According to ML-r2SCAN, Hf$_{0.12}$Te$_{0.42}$Se$_{0.46}$ glass (remark: a learned potential made the glass) has a static dielectric constant of 23.0.

At the ML-r2SCAN level, BSiAlO$_x$N$_y$ glass (B:Si:Al = 40:34:26, O:N = 50:50) (remark: a learned potential made the glass) shows a static dielectric constant of 6.43.

According to ML-r2SCAN, amorphous Si46B45La9 oxynitride with 45% N (remark: a learned potential made the glass) has a static dielectric constant of 6.97.

According to ML-r2SCAN, Nb$_{0.31}$Ti$_{0.29}$La$_{0.22}$Pb$_{0.18}$O$_{1.865}$ glass (remark: a learned potential made the glass) has a static dielectric constant of 25.4.

At the ML-r2SCAN level, amorphous Sn62W29In9 oxide (remark: a learned potential made the glass) shows a static dielectric constant of 13.9.

At the ML-r2SCAN level, Ge$_{0.24}$Se$_{0.69}$S$_{0.07}$ glass (remark: a learned potential made the glass) shows a static dielectric constant of 7.35.

According to ML-r2SCAN, Ge$_{0.34}$As$_{0.1}$Sb$_{0.09}$Te$_{0.47}$ glass (remark: a learned potential made the glass) has a static dielectric constant of 30.9.

At the ML-r2SCAN level, amorphous Ta69Fe21P10 oxide (remark: a learned potential made the glass) shows a static dielectric constant of 16.0.

According to ML-r2SCAN, Zr$_{0.5}$Si$_{0.36}$Ca$_{0.14}$O$_{1.86}$ glass (remark: a learned potential made the glass) has a static dielectric constant of 13.2.

At the ML-r2SCAN level, Si$_{0.09}$P$_{0.26}$Se$_{0.61}$S$_{0.04}$ glass (remark: a learned potential made the glass) shows a static dielectric constant of 8.3.

At the ML-r2SCAN level, Sn$_{0.83}$In$_{0.17}$O$_{1.92}$ glass (remark: a learned potential made the glass) shows a static dielectric constant of 14.9.

At the ML-r2SCAN level, In$_{0.06}$Ge$_{0.19}$Se$_{0.75}$ glass (remark: a learned potential made the glass) shows a static dielectric constant of 9.3.

At the ML-r2SCAN level, Ba$_{0.86}$Zr$_{0.14}$O$_{1.14}$ glass (remark: a learned potential made the glass) shows a static dielectric constant of 17.8.

According to ML-r2SCAN, Nb$_{0.64}$Al$_{0.36}$O$_{2.14}$ glass (remark: a learned potential made the glass) has a static dielectric constant of 16.0.

At the ML-r2SCAN level, amorphous Al39Zr24La21Si16 oxide (remark: a learned potential made the glass) shows a static dielectric constant of 14.4.

At the ML-r2SCAN level, Zr$_{0.61}$Al$_{0.19}$Y$_{0.14}$Nb$_{0.06}$O$_{1.865}$ glass (remark: a learned potential made the glass) shows a static dielectric constant of 20.6.

According to ML-r2SCAN, SiAlYO$_x$N$_y$ glass (Si:Al:Y = 56:26:18, O:N = 70:30) (remark: a learned potential made the glass) has a static dielectric constant of 9.1.

At the ML-r2SCAN level, Ta$_{0.91}$Ti$_{0.06}$Ga$_{0.03}$O$_{2.44}$ glass (remark: a learned potential made the glass) shows a static dielectric constant of 19.0.

At the ML-r2SCAN level, La$_{0.54}$Si$_{0.46}$O$_{1.73}$ glass (remark: a learned potential made the glass) shows a static dielectric constant of 15.0.

At the ML-r2SCAN level, amorphous Si44Mo37Al19 oxide (remark: a learned potential made the glass) shows a static dielectric constant of 6.21.

According to ML-r2SCAN, amorphous Mg45Se26Te29 (remark: a learned potential made the glass) has a static dielectric constant of 12.9.

According to ML-r2SCAN, In$_{0.3}$Sb$_{0.06}$Se$_{0.13}$S$_{0.51}$ glass (remark: a learned potential made the glass) has a static dielectric constant of 17.9.

At the ML-r2SCAN level, Sb$_{0.22}$Te$_{0.06}$Se$_{0.72}$ glass (remark: a learned potential made the glass) shows a static dielectric constant of 20.7.

At the ML-r2SCAN level, Te$_{0.44}$Si$_{0.37}$Bi$_{0.16}$Mg$_{0.03}$O$_{1.89}$ glass (remark: a learned potential made the glass) shows a static dielectric constant of 13.4.

At the ML-r2SCAN level, SiBO$_x$N$_y$ glass (Si:B = 84:16, O:N = 54:46) (remark: a learned potential made the glass) shows a static dielectric constant of 5.55.

According to ML-r2SCAN, Zn$_{0.48}$Si$_{0.42}$W$_{0.1}$O$_{1.62}$ glass (remark: a learned potential made the glass) has a static dielectric constant of 8.0.

At the ML-r2SCAN level, AlSiO$_x$N$_y$ glass (Al:Si = 51:49, O:N = 90:10) (remark: a learned potential made the glass) shows a static dielectric constant of 6.44.

According to ML-r2SCAN, SiBO$_x$N$_y$ glass (Si:B = 52:48, O:N = 72:28) (remark: a learned potential made the glass) has a static dielectric constant of 4.36.

At the ML-r2SCAN level, La$_{0.41}$Hf$_{0.25}$Ta$_{0.2}$Te$_{0.14}$O$_{1.895}$ glass (remark: a learned potential made the glass) shows a static dielectric constant of 20.4.

At the ML-r2SCAN level, amorphous Si81B13Al4Ca2 oxide (remark: a learned potential made the glass) shows a static dielectric constant of 3.97.

At the ML-r2SCAN level, As$_{0.41}$Sb$_{0.19}$Se$_{0.4}$ glass (remark: a learned potential made the glass) shows a static dielectric constant of 18.3.

At the ML-r2SCAN level, In$_{0.66}$Zn$_{0.23}$Ga$_{0.11}$O$_{1.38}$ glass (remark: a learned potential made the glass) shows a static dielectric constant of 15.1.